Approximate values from a learned model for materials that may not exist (not simulated directly)

| formula | method | remark | Schottky barrier Φ_n [eV] |
|---|---|---|---|
| IrSi on ZnO(000-1) | ML-r2SCAN with HSE06 band edges | this method failed a lab check | 0.21 |